These calculated values have been blurred a little, so none is exact

wurtzite AlN (P63mc), Hf on Al's site next to O on N's site | approximate HSE06 | (0/+) CTL above the VBM 4.15 eV
cubic boron arsenide, vacancy–C defect pair (V_As–C_As) | approximate HSE06 (remark: C_As–v_As(0) can rearrange into a lower defect; C_As–v_As(-1) can rearrange into a lower defect) | (-/0) CTL above the VBM 1.22 eV
ordered Hf0.5Zr0.5O2 (Pc), W–Si defect pair (W_Hf–Si_Hf), chemically ordered alloy | approximate HSE06 | (2+/3+) CTL above the VBM 0.71 eV
monoclinic zirconium dioxide, C–C defect pair (C_O–C_O) | approximate HSE06 (remark: a level of C_O–C_O may be missing) | (4-/2-) CTL above the VBM 4.45 eV
monoclinic gallium(III) oxide, Cl–C defect pair (Cl_O–C_O) | approximate HSE06 | (-/+) CTL above the VBM 2.83 eV
corundum (aluminum oxide), Si–C defect pair (Si_Al–C_Al) | approximate HSE06 | (2+/3+) CTL above the VBM 0.13 eV
silicon, complex of a vanadium interstitial defect and a substitutional Au dopant | approximate HSE06 | (0/+) CTL above the VBM 0.13 eV
c-indium(III) oxide, F–N defect pair (F_i–N_O) | approximate HSE06 (remark: N_O–F_i(+3) can rearrange into a lower defect; N_O–F_i(+3) is lower with its parts further apart; N_O–F_i(+1) can rearrange into a lower defect; the host may rearrange around N_O–F_i(+1); N_O–F_i can rearrange into a lower defect) | (+/3+) CTL above the VBM 0.54 eV
cubic scandia (Ia-3), O-site vacancy (V_O) | approximate HSE06 (remark: at or just beyond a band edge in HSE06) | (2-/-) CTL above the VBM 5.23 eV
4H-silicon carbide, F–Ga defect pair (F_i–Ga_Si) | approximate HSE06 | (2-/0) CTL above the VBM 1.53 eV
beta-silicon nitride (P63/m), vacancy–Ti defect pair (V_N–Ti_Si) | approximate HSE06 | (3-/2-) CTL above the VBM 5.48 eV
wurtzite BeO (P63mc), F on O's site next to F on O's site | approximate HSE06 (remark: F_O–F_O(-3) may not be converged) | (3-/2-) CTL above the VBM 8.22 eV